Values estimated by a neural network for materials that may not exist (not first-principles results).

formula & space group & system & method & remark & result \\
\hline
β-Mo$_2$N(101)/rhombohedral CaPtF$_6$(11$\bar{2}$0) interface, coincidence cell 2 & - & - & ML-r2SCAN+rVV10 with HSE06 band edges & this method failed a lab check & electron barrier 1.27 eV \\
rhombohedral Cr$_2$GeNiO$_6$ & R3 & - & ML-r2SCAN & - & electronic permittivity 5.28 \\
tetragonal Al$_3$CdCuPt$_7$ & I4/mmm & - & ML-r2SCAN & - & predicted band gap 0.00 eV \\
amorphous B$_{0.52}$Sn$_{0.29}$Ti$_{0.19}$O$_{1.74}$ & - & - & ML-r2SCAN+rVV10 & a learned potential made the glass & Young's modulus 75 GPa \\
orthorhombic Cr$_4$Mo$_4$O$_{23}$Ra$_2$ & P2$_1$2$_1$2$_1$ & - & ML-HSE06 & - & predicted band gap 2.43 eV \\
bcc V(111)/α-Po(100) junction & - & - & ML-r2SCAN+rVV10 & this method failed a lab check & work of separation 3.18 J/m² \\
(0 0 1)-oriented orthorhombic Ag$_4$Nd$_3$Sn$_4$ surface & Immm & - & ML-r2SCAN & - & work function 3.77 eV \\
In$_{0.5625}$Al$_{0.3125}$Ga$_{0.125}$As/InAlAs (In fraction 0.1875) interface, pseudomorphic on In$_{0.375}$Al$_{0.625}$As(001) & - & - & ML-HSE06 with spin–orbit coupling & this method failed a lab check & hole barrier from the first layer into the second 0.27 eV \\
monoclinic CaGaPt$_2$Sn & P2$_1$/m & - & ML-r2SCAN & - & bulk modulus 104 GPa \\
monoclinic Ba$_2$NSn & P2$_1$/m & - & ML-r2SCAN & - & plasma frequency 1.98 eV \\
rhombohedral Rh$_2$TlZr & R$\bar{3}$m & - & ML-r2SCAN & - & formation energy -0.53 eV/atom \\
Ra3Ca2ZrPdO8 & R-3c & (01-12) surface, from the bulk band edges & ML-r2SCAN & - & ionization energy 2.83 eV \\
monoclinic AlInMg$_2$S$_8$Sc$_2$ & C2/c & neutral sulfur vacancy, S-rich conditions & ML-r2SCAN+rVV10 & - & formation energy 3.08 eV \\
P21/m Ta2Se3(10-1) on Pca21 ZrO2(110) & - & - & ML-r2SCAN+rVV10 & this method failed a lab check & work of separation 0.70 J/m² \\
AlAsP (P fraction 0.3125)/GaAsP (P fraction 0.1875) interface, pseudomorphic on Ge(110) & - & - & ML-HSE06 with spin–orbit coupling & this method failed a lab check & hole barrier from the first layer into the second -0.63 eV \\
cubic BeCd$_3$S$_4$ & P$\bar{4}$3m & - & ML-HSEsol & - & static dielectric constant 8.7 \\
Ta(110)/monolayer WSSe (Se side down) & - & - & ML-r2SCAN+rVV10 & - & unrelaxed work of separation 1.40 J/m² \\
RbNaSn2As2 & P3m1 & at 300 K & ML-r2SCAN+rVV10 & - & isotopically pure lattice thermal conductivity 2.45 W/(m K) \\
HfGa$_2$/CdSe(10$\bar{1}$0) interface & - & - & ML-r2SCAN & - & interface energy 0.44 J/m² \\
amorphous W$_{0.49}$Hf$_{0.4}$Si$_{0.11}$O$_{2.49}$ & - & - & ML-r2SCAN & a learned potential made the glass & static dielectric constant 10.6 \\
Se solute in Ru at 550 K & - & - & ML-r2SCAN & - & free energy of segregation to grain boundaries -1.24 eV \\
Ge/GaAsP (P fraction 0.375) interface, pseudomorphic on GaAs(001) & - & - & ML-HSE06 with spin–orbit coupling & this method failed a lab check & electron barrier from the first layer into the second 0.20 eV \\
hexagonal Zr(0001)/trigonal CuScS$_2$(11$\bar{2}$0) junction & - & - & ML-r2SCAN+rVV10 & this method failed a lab check & work of separation 2.35 J/m² \\
tetragonal Co$_8$Fe$_6$MgNiPt$_4$ & I$\bar{4}$ & - & ML-r2SCAN & - & shear modulus 70 GPa \\